The numbers that follow are not calculations or measurements: all are machine-learned estimates of what the specified method would give. Some random noise has been added.

Turning to the Cr(110)/rock salt-type TiN(110) junction incorporating N at 0.17 monolayer coverage (remark: this method has passed no lab check, and failed one on pairs that react), the ML-r2SCAN+rVV10 relaxed separation work (lower of the values for leaving the impurity on the film or on the substrate) amounts to 3.2 J/m2.
For a system consisting of HfO2(001) (baddeleyite structure) covered first with Cl at 11.4 atoms per nm² and then with Ni(001) (remark: this method failed a lab check: a work of adhesion's change between two substrates), the ML-r2SCAN+rVV10 relaxed work of separation (impurity left on the energetically preferred surface) is 0.8 J/m2.
Q: What is the ML-HSE06 pair dissociation energy (energy needed to split the neutral pair into isolated neutral defects) for the nearest-neighbour configuration of the Ga vacancy and W at an interstitial site in GaSb (F-43m)? A: 2.11 eV.
Estimated overall binding energy for a single Zn2Be2V defect in Ge (remark: all defects neutral) (ML-HSE06): about 2.9 eV.
Using ML-r2SCAN+rVV10, we find that the relaxed interfacial work of separation for V(110) on X1 oxyorthosilicate-type La2SiO5(-101) with 6.9 atoms/nm² of Zr where the two meet (remark: this method failed a lab check: a work of adhesion's change between two substrates) is 1.4 J/m².
For reference, the ML-r2SCAN segregation energy (negative when the best interface site is more stable than a site inside the semiconductor) for a substitutional As atom at the boundary between SiGe(001) and a film of LaTe (remark: an idealized interface) is about -0.77 eV.
When the Li(110)/TaN-ended ε-Fe2N-type Ta2N(-12-11) interface with 3.9 atoms/nm² of Cl (remark: this method has passed no lab check, and failed one on pairs that react) is treated with ML-r2SCAN+rVV10, the work of separation (relaxed, with the impurity staying on whichever surface gives the lower energy) is about 1.9 J/m².
For Pt at an interstitial site next to Pd at an interstitial site in zinc-blende GaSb, we find the ML-HSE06 neutral-state binding energy to be about 1.0 eV.
The ML-HSE06 result for the neutral-pair binding energy (positive when the pair is more stable than its separate neutral parts) of Si substituting for Zn with a single Y atom replacing Zn as its nearest neighbour in zinc-blende ZnSe is 0.2 eV.
Checked the ML-r2SCAN work of separation after relaxation for the Cr(110)/ZrO2(111) (baddeleyite structure) interface with 1.2e15 O atoms per square centimetre (remark: not checked against measurements) and got 0.78 J/m2.
In the ML-r2SCAN description of the Zn (hcp)/Si(111) interface with the Li interstitial (remark: an idealized interface), the dopant segregation energy (positive if the dopant prefers the semiconductor interior to every interface site) is about -1.03 eV.
For an extra Sc atom between lattice sites placed at the Pb-on-Si(111) interface (remark: an idealized interface), the ML-r2SCAN interfacial dopant segregation energy is about -2.5 eV.
The ML-HSE06 functional places the neutral-pair binding energy (positive when the pair is more stable than its separate neutral parts) for the nearest-neighbour configuration of the Sn-on-W substitution and Sn substituting for W in bulk 2H-WSe2 at about 0.4 eV.
In this work, the binding energy (cost of moving the two defects far apart, all species neutral) for a single Ta atom replacing Si in the first coordination shell of the Ta-on-Si substitution in Si at the ML-HSE06 level is 2.8 eV.
Method: ML-r2SCAN; property: segregation energy (negative when the best interface site is more stable than a site inside the semiconductor); structure: Bi at a site normally held by Si at the interface between MoAl5 (relaxed from COD 1522874) and Si(111) (remark: an idealized interface); value: -0.8 eV.
Checked the ML-r2SCAN interface segregation energy (referenced to the dopant inside the semiconductor, negative if the best interface site attracts it) for Pt at an interstitial site at the boundary between Ge(110) and a film of Zr3Si2 (remark: an idealized interface) and got -2.7 eV.
